1. RbNa3LiZrTl3S6 (space group No. 119): ML-r2SCAN largest longitudinal component of the piezoelectric stress tensor in any direction 0.24 C m⁻²
2. Al(OH)2Cl (space group No. 62): ML-r2SCAN rate of change of the band gap with pressure 101 meV/GPa